Output of a DFT surrogate for materials that may not exist

Re(10-10)/single-layer α-In2Se3 (tetrahedral In down) contact
functional: ML-r2SCAN+rVV10
unrelaxed interfacial cleavage energy: 4.63 J m-2

AuIn2(111)/single-layer MoSe2 contact
functional: ML-r2SCAN+rVV10
unrelaxed interfacial cleavage energy: 0.44 J m-2

Ga(010)/single-layer antimonene contact
functional: ML-r2SCAN+rVV10
unrelaxed interfacial cleavage energy: 0.97 J m-2

Ta(111)/single-layer BiOI contact
functional: ML-r2SCAN+rVV10
unrelaxed interfacial cleavage energy: 0.97 J m-2

Td-MoTe2/single-layer Bi2Te3 contact
functional: ML-r2SCAN+rVV10
unrelaxed interfacial cleavage energy: 0.25 J m-2

Cu3Au(111)/single-layer PtTe2 contact
functional: ML-r2SCAN+rVV10
unrelaxed interfacial cleavage energy: 1.16 J m-2

monolayer Bi2Se3 on NiAl(110)
functional: ML-r2SCAN+rVV10
unrelaxed interfacial cleavage energy: 1.56 J m-2

Cu(100)/single-layer BiOBr contact
functional: ML-r2SCAN+rVV10
unrelaxed interfacial cleavage energy: 0.50 J m-2

CuZn(110)/single-layer PtSe2 contact
functional: ML-r2SCAN+rVV10
unrelaxed interfacial cleavage energy: 0.92 J m-2

NbSe2/single-layer GeS contact
functional: ML-r2SCAN+rVV10
unrelaxed interfacial cleavage energy: 0.34 J m-2

ZrN(100)/single-layer antimonene contact
functional: ML-r2SCAN+rVV10
unrelaxed interfacial cleavage energy: 1.41 J m-2

VS2/single-layer SnSe2 contact
functional: ML-r2SCAN+rVV10
unrelaxed interfacial cleavage energy: 0.26 J m-2

monolayer GaTe on Ag(111)
functional: ML-r2SCAN+rVV10
unrelaxed interfacial cleavage energy: 0.62 J m-2

NiSi2(110)/single-layer GaTe contact
functional: ML-r2SCAN+rVV10
unrelaxed interfacial cleavage energy: 0.34 J m-2

monolayer HfS2 on Y(10-10)
functional: ML-r2SCAN+rVV10
unrelaxed interfacial cleavage energy: 2.62 J m-2

Tl(0001)/single-layer BiOBr contact
functional: ML-r2SCAN+rVV10
unrelaxed interfacial cleavage energy: 0.34 J m-2

Ir(111)/single-layer BiOBr contact
functional: ML-r2SCAN+rVV10
unrelaxed interfacial cleavage energy: 0.44 J m-2

monolayer MoSSe (Se side down) on NbSe2
functional: ML-r2SCAN+rVV10
unrelaxed interfacial cleavage energy: 0.32 J m-2

As(0001)/single-layer Bi2Te3 contact
functional: ML-r2SCAN+rVV10
unrelaxed interfacial cleavage energy: 0.28 J m-2

Mo(110)/single-layer PdSe2 contact
functional: ML-r2SCAN+rVV10
unrelaxed interfacial cleavage energy: 4.63 J m-2

Ti(10-11)/single-layer PdS2 contact
functional: ML-r2SCAN+rVV10
unrelaxed interfacial cleavage energy: 7.37 J m-2

monolayer α-In2Se3 (tetrahedral In down) on Ti3C2Cl2
functional: ML-r2SCAN+rVV10
unrelaxed interfacial cleavage energy: 0.22 J m-2

RhTe2/single-layer MoS2 contact
functional: ML-r2SCAN+rVV10
unrelaxed interfacial cleavage energy: 0.31 J m-2

monolayer WSSe (Se side down) on Ir(100)
functional: ML-r2SCAN+rVV10
unrelaxed interfacial cleavage energy: 1.41 J m-2